These notes report only estimates from a machine-learned model of what the named methods would give, not calculations or measurements. Some random noise has been added.

The table lists the estimated r²SCAN minimum segregation energy (interface minus semiconductor interior, at the most favourable site) for a single tantalum interstitial at the interface of SiGe(110) with an overlayer of Al (remark: an idealized interface) as -2.8 eV.
We report the estimated HSE06 complex binding energy (positive means attraction) for neutral defects for the (Mo_{i} + Na_{i}) complex in α-quartz GeO2 as 0.55 eV.
With estimated r²SCAN, the best-site segregation energy (interface minus semiconductor interior) for the ruthenium interstitial at the buried interface of Sn (white tin)-covered Ge(111) (remark: an idealized interface) is -1.76 eV.
Estimated r²SCAN segregation energy per atom (most stable interface position minus a position inside the semiconductor) for the HfSi₂/Ge(110) heterointerface hosting tin substituting for Ge (remark: an idealized interface): about -0.32 eV.
For germanium (Ge) containing interstitial tungsten attached to a dopant-vacancy complex of composition S3V, the sequential binding energy (energy with which the preformed neutral cluster holds one further neutral interstitial) expected from estimated HSE06 is 2.03 eV.
In the case of the (Cl(i)–Mo(C)) defect complex in cubic diamond (carbon), the binding energy (positive if they attract) (between neutral defects) from estimated HSE06 is 3.7 eV.
Entry for an extra fluorine atom between lattice sites bound to a complex of one vacancy and four Se on adjoining lattice sites in diamond-cubic Ge (remark: all defects neutral): estimated HSE06 interstitial trapping energy = 1.4 eV.
Within estimated r²SCAN, the interfacial segregation energy (energy at the preferred interface site, taking the semiconductor interior as zero) for interstitial scandium at the interface that Si(110) forms with V₃Si (A15) (remark: an idealized interface) comes to -2.1 eV.
For reference, the estimated HSE06 binding energy for neutral defects (positive = bound) for a vacancy on the indium sublattice paired with a cadmium dopant on an indium site in CuAu-I ordered InGaAs2 (P-4m2, an ordered alloy) is about 0.2 eV.
With exchange and correlation described by estimated r²SCAN, the solute segregation energy (energy with the dopant at its preferred interface site less that with it in the semiconductor) for the Al_Si substitutional defect at an interface site in the ZrC/Si(110) stack (remark: an idealized interface) is about -1.1 eV.
For interstitial hafnium at the interface of Si(111) with an overlayer of TaNi₂ (remark: an idealized interface), we find the estimated r²SCAN segregation energy per dopant atom to be about -2.42 eV.
The estimated HSE06 functional places the binding energy for neutral defects (positive means attraction) for H on O's site next to interstitial Au in rutile TiO2 (P42/mnm) at 1.9 eV.
The dopant segregation energy for the molybdenum interstitial at the PtIn₂/Si(111) interface (remark: an idealized interface), according to estimated r²SCAN, is -1.7 eV.
Based on estimated r²SCAN, the relaxed interfacial work of separation for N-terminated antiperovskite-structured Ti₃AlN(001) coated with Al(111), with 2.4 atoms/nm² of chlorine at the boundary (remark: not checked against measurements) is estimated at 0.6 J m-2.
Estimated HSE06 puts the binding energy (positive if they attract) (between neutral defects) for a hydrogen–zinc defect pair (H$_{\mathrm{i}}$–Zn$_{\mathrm{i}}$) in quartz (silica) (P3$_2$21, no. 154) at 1.5 eV.
The estimated HSE06 functional places the pairing energy (positive = bound) for neutral pair from neutral constituents for a defect pair of a Fe interstitial defect and a Cr interstitial defect in zinc-blende carborundum at about 2.4 eV.
